AuBa2Ge4Zn3 (P-4m2, no. 115) | ML-DFT (r2SCAN) | elastic constant C33 103 GPa
Sc2YZr2 (P4/mbm, no. 127) | ML-DFT (r2SCAN) | elastic constant C33 108 GPa
Au3MgZr2 (P4/mmm, no. 123) | ML-DFT (r2SCAN) | elastic constant C33 152 GPa
BaNi2P3 (Cmcm, no. 63) | ML-DFT (r2SCAN) | elastic constant C33 134 GPa
Ba6GeInSn2V2Y2 (Cmmm, no. 65) | ML-DFT (r2SCAN) | elastic constant C33 55 GPa
CaCuF5 (C2/c, no. 15) | ML-DFT (r2SCAN) | elastic constant C33 141 GPa
ordered Ba0.5Sr0.5Pd (Amm2, no. 38) | ML-DFT (r2SCAN) | elastic constant C33 56 GPa
Fe8NiP2Pt2Sc2 (R-3m, no. 166) | ML-DFT (r2SCAN) | elastic constant C33 270 GPa
CIrV2 (P63/mmc, no. 194) | ML-DFT (r2SCAN) | elastic constant C33 569 GPa
Ge8Lu2S (P4/mmm, no. 123) | ML-DFT (r2SCAN) | elastic constant C33 125 GPa
In2Mg6Si4SrZn2 (Cmmm, no. 65) | ML-DFT (r2SCAN) | elastic constant C33 105 GPa
Fe4OCl6 (P63mc) | ML-r2SCAN+rVV10 | elastic constant C33 65 GPa
LaMg3Ni8 (Pmm2, no. 25) | ML-DFT (r2SCAN) | elastic constant C33 202 GPa
Co3Si4 (R-3c) | ML-DFT (r2SCAN) | elastic constant C33 382 GPa
Ba2CuNiSi2 (P-6m2, no. 187) | ML-DFT (r2SCAN) | elastic constant C33 94 GPa
Fe2RhSc3 (Cmmm, no. 65) | ML-DFT (r2SCAN) | elastic constant C33 146 GPa
AgF5O2Sn2 (P-1, no. 2) | ML-DFT (r2SCAN) | elastic constant C33 91 GPa
Ca2Pd3Sn2 (R3m, no. 160) | ML-DFT (r2SCAN) | elastic constant C33 110 GPa
Ge4In2Mg6O17 (P-1, no. 2) | ML-DFT (r2SCAN) | elastic constant C33 222 GPa
S6OF11 (Amm2) | ML-r2SCAN+U | elastic constant C33 18 GPa
Hf2MgO10P2 (C2/m, no. 12) | ML-r2SCAN+U | elastic constant C33 185 GPa
Ba2Zn3Zr (Imm2, no. 44) | ML-DFT (r2SCAN) | elastic constant C33 52 GPa
Ba2B2Se5 (P1) | ML-r2SCAN+rVV10 | elastic constant C33 43 GPa
TiNbRu2 (R-3m) | ML-DFT (r2SCAN) | elastic constant C33 354 GPa